Surrogate-model predictions for possibly hypothetical materials

## C12In16F6Te2O4V2 (P-1, No. 2)
ML-r2SCAN+rVV10 results
longitudinal sound speed: 3.80 km/s

## GaHgAgS3 (Cm, No. 8)
ML-r2SCAN results
longitudinal sound speed: 3.86 km/s

## Np4CoSi4Ir3 (P63/mcm, No. 193)
ML-r2SCAN results
longitudinal sound speed: 4.19 km/s

## Pt5Ti6 (Immm, No. 71)
ML-r2SCAN results
longitudinal sound speed: 4.86 km/s

## AlRh3 (I4/mmm, No. 139)
ML-r2SCAN results
longitudinal sound speed: 6.14 km/s

## TiHfO4 (P21/c, No. 14)
ML-r2SCAN+U results
longitudinal sound speed: 7.28 km/s

## ErGaPb (P-62m)
ML-r2SCAN results
longitudinal sound speed: 3.14 km/s

## Sn4BaAs2O7F14 (P-1, No. 2)
ML-r2SCAN+rVV10 results
longitudinal sound speed: 4.02 km/s